{"compound": "YCuS2", "space_group": "Pnma", "system": "Zr(Y)", "method": "ML-DFT-HSE06", "remark": "further charges may be stable", "(0/1+) defect level above the top of the valence band [eV]": 1.85}
{"compound": "YAsO4", "space_group": "P3121", "system": "Cl(O)", "method": "ML-DFT-HSE06", "remark": "further charges may be stable", "(0/1+) defect level above the top of the valence band [eV]": 3.88}
{"compound": "RbTmO2", "space_group": "R-3m", "system": "Zr(Tm)", "method": "ML-DFT-HSE06", "remark": "further charges may be stable; 4f levels left out", "(0/1+) defect level above the top of the valence band [eV]": 4.80}
{"compound": "Ta2Ni3S8", "space_group": "Pbam", "system": "W(Ta)", "method": "ML-DFT-HSE06", "remark": "further charges may be stable", "(0/1+) defect level above the top of the valence band [eV]": 0.89}
{"compound": "La2AgS4", "space_group": "P21/c", "system": "Sr(Ag)", "method": "ML-DFT-HSE06", "remark": "further charges may be stable", "(0/1+) defect level above the top of the valence band [eV]": 2.41}
{"compound": "CaTa4W7SeO35", "space_group": "Pmmm", "system": "vanadium at the W position", "method": "ML-DFT-HSE06", "remark": "further charges may be stable", "(0/1+) defect level above the top of the valence band [eV]": 0.86}
{"compound": "MgSeO3", "space_group": "Pnma", "system": "Cl(O)", "method": "ML-DFT-HSE06", "remark": "further charges may be stable", "(0/1+) defect level above the top of the valence band [eV]": 2.89}
{"compound": "Ce3CuSnS7", "space_group": "P63", "system": "F on S's site", "method": "ML-DFT-HSE06", "remark": "further charges may be stable", "(0/1+) defect level above the top of the valence band [eV]": 1.51}
{"compound": "SiSeS", "space_group": "Cmmm", "system": "Cl(S)", "method": "ML-DFT-HSE06", "remark": "further charges may be stable", "(0/1+) defect level above the top of the valence band [eV]": 1.63}
{"compound": "Si5Ge9As2O31", "space_group": "I23", "system": "Ir(Si)", "method": "ML-DFT-HSE06", "remark": "further charges may be stable", "(0/1+) defect level above the top of the valence band [eV]": 1.95}
{"compound": "AgGaP2Se6", "space_group": "P-31c", "system": "F(Se)", "method": "ML-r2SCAN+rVV10 with HSE06 band edges", "remark": "further charges may be stable", "(0/1+) defect level above the top of the valence band [eV]": 0.70}
{"compound": "RbZrF5", "space_group": "Cmce", "system": "Ba(Rb)", "method": "ML-r2SCAN with HSE06 band edges", "remark": "further charges may be stable", "(0/1+) defect level above the top of the valence band [eV]": 7.17}